These calculated values have been blurred a little, so none is exact.

Using approximate HSE, we find that the binding energy (positive if they attract) (between neutral defects) for the (Cu$_{Zn}$–Al$_{Zn}$) defect complex in ZnO is about 0.66 eV.
Approximate HSE06 + spin-orbit coupling puts the hole barrier from the first layer into the second for AlAs0.75Sb0.25/In0.625Ga0.375As on InP(001) at about -0.24 eV.
For F in an interfacial interstitial site of the GaP/Si(001) heterostructure (1.69×10¹⁴ atoms/cm²), the segregation energy (from the interior of Si) expected from approximate HSE is -0.38 eV.
Our approximate HSE estimate of the binding energy (positive if they attract) (between neutral defects) for the (As$_{N}$–Al$_{Ga}$) defect complex in GaN is about -0.25 eV.
The approximate r²SCAN result for the segregation energy at the deepest site of the Zr impurity in Ta at T = 700 K is -1.00 eV.
